Estimates, from a fitted model

For each compound: ML-estimated band gap [electronvolts]; ML-estimated formation enthalpy [eV/at.]
In0.2Bi1.8Se3 0.61, -0.34
Mn0.2TePb0.8 0.46, -0.37
NiP1.9I0.1O6 4.61, -2.2
Sr6YHf3FeO15 3.00, -3.4
KPr2CuS4 1.85, -1.9
Rb4Pb2S11 2.05, -0.70
Rh0.67S1.56O0.44 1.29, -0.60
Cu2H2Pb 1.21, 0.16
La2SbAgO5 2.84, -2.5
Eu2Co5O9F 1.45, -2.0
Cu0.08Ag0.92BiS2 (Fm-3m) 0.92, -0.26
In2AgAsSe2 0.79, -0.41
CaZnTe0.03Se0.97O 3.26, -2.0
Ge0.25Si0.75O2 7.32, -2.9
Sr3Y2Ge0.4As3.6S16 2.30, -1.1
ZrVN3 1.49, -1.2
BaGa0.2Al1.8O4 6.21, -3.4
ZnTe0.54Mo0.46O4 3.53, -1.6
Sr0.9Mg0.1Zn2N2 1.65, -0.51
Cs2PbF6 5.32, -2.6
Cu4TiTe0.02S3.98 1.48, -0.71
NaBiSe0.25Te1.75 0.31, -0.54
CaGeN2 (Fm-3m) 3.35, -0.80
Sm2Te0.09S2.91 2.46, -2.3